| Crystal | Symmetry | Case | Method | Remark | Result |
|---|---|---|---|---|---|
| 1L PbI2 on a CoSi2(111) electrode | - | - | ML-r2SCAN+rVV10 | - | unrelaxed W_sep 0.25 J/m^2 |
| TiPt3/3C-SiC(100) Schottky contact | - | - | ML-r2SCAN with HSE06 band edges | this method failed a lab check | Schottky barrier height for electrons 0.70 eV |
| ScAl2Se4 | No. 82 | - | ML-r2SCAN+rVV10 | - | G 13.6 GPa |
| Ba2In5P5 | No. 62 | Ge(P) | ML-r2SCAN+rVV10 with HSE06 band edges | further charges may be stable | E(-/0) - E_VBM 0.02 eV |